Surrogate-model predictions for known or invented materials (not first-principles results).

| Formula | Functional | Remark | Result |
|---|---|---|---|
| interface between a-Lu2O3 and SiGe3 | ML-r2SCAN with hybrid band edges | a learned potential made the glass; this method failed a lab check | conduction band offset (Lu2O3 relative to SiGe3) 2.34 eV |
| interface between a-Nd0.7Dy0.3O1.5 and 4H-SiC | ML-r2SCAN with hybrid band edges | a learned potential made the glass; this method failed a lab check; 4f levels left out | conduction band offset (Nd0.7Dy0.3O1.5 relative to 4H-SiC) -0.26 eV |
| interface between a-Ti0.8Mg0.2O1.8 and monolayer MoS2 | ML-r2SCAN with hybrid band edges | a learned potential made the glass; this method failed a lab check | conduction band offset (Ti0.8Mg0.2O1.8 relative to MoS2) 0.86 eV |
| amorphous Nb0.6Al0.4O2.1 on Ge | ML-r2SCAN with hybrid band edges | a learned potential made the glass; this method failed a lab check | conduction band offset (Nb0.6Al0.4O2.1 relative to Ge) 1.49 eV |
| interface between a-MgZrO3 and monolayer MoS2 | ML-r2SCAN with hybrid band edges | a learned potential made the glass; this method failed a lab check | conduction band offset (MgZrO3 relative to MoS2) 2.79 eV |
| amorphous Sc2O3 on monolayer MoTe2 | ML-r2SCAN with hybrid band edges | a learned potential made the glass; this method failed a lab check | conduction band offset (Sc2O3 relative to MoTe2) 2.28 eV |
| interface between a-AlTaO4 and monolayer MoS2 | ML-r2SCAN with hybrid band edges | a learned potential made the glass; this method failed a lab check | conduction band offset (AlTaO4 relative to MoS2) 1.60 eV |
| interface between a-B0.7Ca0.3O1.35 and GaN | ML-r2SCAN with hybrid band edges | a learned potential made the glass; this method failed a lab check | conduction band offset (B0.7Ca0.3O1.35 relative to GaN) 3.43 eV |
| amorphous Zn0.6Hf0.4O1.4 on GaN | ML-r2SCAN with hybrid band edges | a learned potential made the glass; this method failed a lab check | conduction band offset (Zn0.6Hf0.4O1.4 relative to GaN) 0.65 eV |
| interface between a-In0.6Sc0.4O1.5 and GaN | ML-r2SCAN with hybrid band edges | a learned potential made the glass; this method failed a lab check | conduction band offset (In0.6Sc0.4O1.5 relative to GaN) -0.66 eV |
| interface between a-Zn0.7Ti0.3O1.3 and Si | ML-r2SCAN with hybrid band edges | a learned potential made the glass; this method failed a lab check | conduction band offset (Zn0.7Ti0.3O1.3 relative to Si) 0.23 eV |
| interface between a-SnO2 and InGaAs2 | ML-r2SCAN with hybrid band edges | a learned potential made the glass; this method failed a lab check | conduction band offset (SnO2 relative to InGaAs2) -0.48 eV |